Compound; Symmetry; Case; Theory; Result
LiGaTe2 (lithium gallium ditelluride); I-42d; (110) surface plane; ML-DFT (r2SCAN); NH3 adsorption energy using the regularized-restored SCAN (r²SCAN) functional -1.24 eV
Cd2SnGeN4; Pc; (010) surface plane; an ML model of the study of adsorption in HSE06+D4 (starting from r2SCAN+rVV10's structures); adsorption energy ΔE_S calculated with HSE06+D4 -0.62 eV